crystal, method, remark, work of separation [J/m²]
Pbca HfO2(010) on I-42d CuGaSe2(110), ML-r2SCAN+rVV10, this method failed a lab check, 1.10
orthorhombic Ta5B6(010) deposited on cubic CsCl(110), ML-r2SCAN+rVV10, this method failed a lab check, 0.59
B1 MgO(100) deposited on cubic HoTl(111), ML-r2SCAN+rVV10, this method failed a lab check, 1.01
cubic AcH2(110) deposited on tetragonal AgYTe2(001), ML-r2SCAN+rVV10, this method failed a lab check, 1.12
tetragonal BiOCl(001) deposited on cubic VN(100), ML-r2SCAN+rVV10, this method failed a lab check, 0.54
cubic Sc2O3(100) deposited on hexagonal CdS(10-10), ML-r2SCAN+rVV10, this method failed a lab check, 1.04
"I41/amd HfSiO4(110) on Fm-3m SrTe(100), fit 2", ML-r2SCAN+rVV10, this method failed a lab check, 0.45
hexagonal Re(0001) deposited on NaCl-type InTe(111), ML-r2SCAN+rVV10, this method failed a lab check, 2.15
"hexagonal Ru(10-10) deposited on cubic InAs(110), coincidence cell 2", ML-r2SCAN+rVV10, this method failed a lab check, 2.71
cubic CdSe(110) deposited on orthorhombic LaGaO3(001), ML-r2SCAN+rVV10, this method failed a lab check, 0.84
"cubic HfO2(110) deposited on rhombohedral Y6WO12(10-11), coincidence cell 2", ML-r2SCAN+rVV10, this method failed a lab check, 2.65
I41/a CaWO4(001) on Fm-3m BaO(100), ML-r2SCAN+rVV10, this method failed a lab check, 0.63
P63/mmc Ti3AlC2(0001) on Fm-3m BaO(100), ML-r2SCAN+rVV10, this method failed a lab check, 1.60
cubic InP(110) deposited on orthorhombic MoO3(100), ML-r2SCAN+rVV10, this method failed a lab check, 0.40
monoclinic NbSb2(001) deposited on tetragonal MgF2(101), ML-r2SCAN+rVV10, this method failed a lab check, 0.78
"hexagonal Hf(10-10) deposited on cubic C(111), coincidence cell 4", ML-r2SCAN+rVV10, this method failed a lab check, 6.52
"layered LiNbO2(0001) deposited on face-centered cubic Au(111), coincidence cell 2", ML-r2SCAN+rVV10, this method failed a lab check, 1.14
R-3 Te4O9(0001) on Pnma SrZnO2(100), ML-r2SCAN+rVV10, this method failed a lab check, 0.88
orthorhombic Ag2SO4(011) deposited on tetragonal Bi2OS2(001), ML-r2SCAN+rVV10, this method failed a lab check, 0.68
cubic RhSi(100) deposited on hexagonal MgTe(11-20), ML-r2SCAN+rVV10, this method failed a lab check, 0.85
B2 NdZn(110) deposited on cubic C(100), ML-r2SCAN+rVV10, this method failed a lab check, 3.76
orthorhombic WP2(010) deposited on cubic CsPbF3(110), ML-r2SCAN+rVV10, this method failed a lab check, 0.46
cubic FeNi3(111) deposited on trigonal La2O3(0001), ML-r2SCAN+rVV10, this method failed a lab check, 1.39
"tetragonal AuI(001) deposited on face-centered cubic Au(111), coincidence cell 2", ML-r2SCAN+rVV10, this method failed a lab check, 0.54